Values estimated by a neural network for possibly hypothetical materials:

Y7HfAg4As4 in P-43m was studied in ML-DFT (r2SCAN), where its heat of formation equals -0.8 eV atom⁻¹.

Within ML-DFT (r2SCAN), Ca2BeW3S12 in P1 is found to have an isotopically pure average lattice thermal conductivity at 300 K (r2SCAN, BTE) of 0.7 W/mK.